Estimated by a model fitted to DFT

Formula; Method; Remark; Interface separation energy [J/m2]
P3121 Se(10-10) on Fm-3m PbS(100); ML-predicted r²SCAN+rVV10; -; 0.38
cubic CsHgF3(100)/tetragonal LaOBr(001); ML-predicted r²SCAN+rVV10; -; 0.5
cubic Mo3Ga(110)/hexagonal MgB2(10-11); ML-predicted r²SCAN+rVV10; -; 4.04
P63/mmc Ta2GaC(0001) on R-3m PdCoO2(01-15); ML-predicted r²SCAN+rVV10; -; 4.49
Im-3m K(100) on Im-3m Mo(111); ML-predicted r²SCAN+rVV10; -; 1.09
kesterite-type Cu2ZnSnS4(001)/t-HfO2(001); ML-predicted r²SCAN+rVV10; -; 0.61
trigonal HfTe2(0001)/rhombohedral RbTmO2(0001); ML-predicted r²SCAN+rVV10; this method failed a lab check: work of separation; 0.36
B2 PrHg(110)/monoclinic YNbO4(010); ML-predicted r²SCAN+rVV10; this method failed a lab check: work of separation; 0.99
tetragonal SrGa4(103)/tetragonal NbAs(001); ML-predicted r²SCAN+rVV10; -; 2.76
cubic RuAl(100)/tetragonal Pr2O2Te(103); ML-predicted r²SCAN+rVV10; this method failed a lab check: work of separation; 2.55
face-centered cubic Pt(100)/cubic AgCl(100); ML-predicted r²SCAN+rVV10; this method failed a lab check: work of separation; 1.57
tetragonal V3B2(201)/full-Heusler Co2FeAl(100); ML-predicted r²SCAN+rVV10; -; 4.81
body-centered cubic Nb(110)/tetragonal Ta4N5(100); ML-predicted r²SCAN+rVV10; -; 3.79
I4/mmm In(110) on Pm-3m YZn(100); ML-predicted r²SCAN+rVV10; -; 2.3
tetragonal TiGa3(112)/rhombohedral B6P(10-11); ML-predicted r²SCAN+rVV10; this method failed a lab check: work of separation; 2.89
tetragonal WB(001)/monoclinic Ga4GeO8(001); ML-predicted r²SCAN+rVV10; this method failed a lab check: work of separation; 1.52